# Predictions of a model fitted to DFT for possibly hypothetical materials (not simulated directly)

When the Zn$_{0.6875}$Hg$_{0.3125}$S/GaP$_{0.1875}$As$_{0.8125}$ heterojunction, (001) orientation, at the in-plane lattice constant of GaAs$_{0.4375}$P$_{0.5625}$ is calculated with ML-HSE06 with spin–orbit coupling (remark: this method failed a lab check), the hole barrier from the first layer into the second is -1.12 eV.
When In0.875Al0.125As/In0.1875Al0.8125As0.5Sb0.5 on GaSb(001) is calculated with ML-HSE06 with spin–orbit coupling (remark: this method failed a lab check), the hole barrier from the first layer into the second is -0.08 eV.
When the In$_{0.5625}$Al$_{0.0625}$Ga$_{0.375}$As/Ga$_{0.0625}$In$_{0.9375}$P heterojunction, (001) orientation, at the in-plane lattice constant of InP is calculated with ML-HSE06 with spin–orbit coupling (remark: this method failed a lab check), the hole barrier from the first layer into the second is 0.40 eV.
We ran ML-HSE06 with spin–orbit coupling on the CdS/ZnTe heterojunction, (110) orientation, at the in-plane lattice constant of InP (remark: this method failed a lab check) and found that its hole barrier from the first layer into the second is -1.53 eV.